Throughout this document, values are a machine-learned model's estimates of what the named functional would produce, not calculations or measurements. Some random noise has been added.

Within estimated r2SCAN, the relaxed work of separation (impurity left on the energetically preferred surface) for the Co(0001)/Al-ended Ti2AlN(0001) stack with 5.8 nitrogen atoms per square nanometre between the layers (remark: not checked against measurements) comes to 3.08 J/m².
The estimated r²SCAN+rVV10 functional places the work of separation after relaxation for a film of In(101) on Ta-ended tungsten carbide-structured TaN(0001) with 13.5 fluorine atoms per square nanometre at the interface (remark: this method has passed no lab check, and failed one on pairs that react) at about 0.61 J/m².
Checked the estimated r2SCAN relaxed adhesion energy (work per area to split the interface, minimized over which surface keeps the impurity) for the Ir(001)/YVO4(100) interface with 11.2 sulfur atoms per square nanometre (remark: not checked against measurements) and got 0.0 J/m².
If estimated r2SCAN is used for the Ca(001)/B-ended ZrB2(0001) junction incorporating 4.8 atoms of sulfur per square nanometre (remark: not checked against measurements), the resulting work of adhesion (energy per area to part the interface into relaxed surfaces, leaving the impurity where the energy is lower) is 2.5 J/m².
With exchange and correlation described by estimated r²SCAN+rVV10, the interfacial work of separation for Pt(111) on LiCl(110) with magnesium at a dose of 4.1e14 cm^-2 trapped beneath the film (remark: this method failed a lab check: a work of adhesion's change between two substrates) is 1.22 J/m².
Estimated r2SCAN predicts the relaxed work of adhesion for B-ended TaB2(0001) coated with Cu(111), with boron at a coverage of 0.38 ML at the boundary (remark: not checked against measurements) to be about 1.9 J/m².
Note that the estimated r2SCAN relaxed separation work for the interface between Ni(001) and TiO2-ended SrTiO3(001) containing 7.9 atoms/nm² of carbon (remark: not checked against measurements) is 1.2 J/m².
Applied to Ga(010) on BeO(11-20) with 5.9 oxygen atoms per square nanometre between them (remark: not checked against measurements), estimated r2SCAN gives the work of separation after relaxation as about 1.10 J/m².
For the Ag(111)/Ru-ended RuSi(111) junction incorporating nitrogen at an areal density of 3.4 nm^-2 (remark: not checked against measurements), estimated r2SCAN gives the relaxed film-substrate work of separation as 1.9 J/m².
As for Re(0001) bonded to La2SiO5(-101) with 12.4 atoms/nm² of boron in between (remark: this method failed a lab check: a work of adhesion's change between two substrates), the film-substrate work of separation (including relaxation, with the impurity remaining on the surface where it is more stable) with estimated r²SCAN+rVV10 comes out at about 1.1 J/m².
The estimated r2SCAN data give the work of separation (relaxed, with the impurity staying on whichever surface gives the lower energy) for the TiAl(101)/CaZrO3(001) boundary decorated with a sheet density of 4.3e14 fluorine atoms per cm² (remark: not checked against measurements) as about 1.2 J/m².
For a system consisting of W(110) on Ti5Si3(10-10) with zirconium at a coverage of 1/2 ML trapped beneath the film (remark: not checked against measurements), the estimated r2SCAN interfacial work of separation is about 2.7 J/m².
[estimated r2SCAN] The work of adhesion (energy per area to part the interface into relaxed surfaces, leaving the impurity where the energy is lower) for RuAl(110) on TaB(111) with 11.8 atoms of carbon per square nanometre where the two meet (remark: not checked against measurements) is 2.89 J/m².
[estimated r2SCAN] The relaxed work of separation (impurity left on the energetically preferred surface) for the Sn(100)/C-ended WC(0001) boundary decorated with oxygen at 9.1 atoms per nm² (remark: not checked against measurements) is 1.2 J/m².
